Surrogate-model predictions for real and hypothetical materials

When migration of the Ti interstitial in TiAs2Se2 (R-3m) (path: the easiest) is calculated with ML-r2SCAN on a learned potential's paths, the Em is 1.3 eV.
When migration of the Fe interstitial in Fe7ZnAs2 (I4/mmm) (path: the easiest) is calculated with ML-r2SCAN on a learned potential's paths, the Em is 0.5 eV.
When migration of the Se interstitial in Rb2USe4 (I4/mmm) (path: the easiest) is calculated with ML-r2SCAN on a learned potential's paths, the Em is 0.5 eV.
We ran ML-r2SCAN+U on a learned potential's paths on Mg migration by the vacancy mechanism in MgMnFe2SiF12 (P2) (charge: 1, path: the easiest) and found that its Em is 1.6 eV.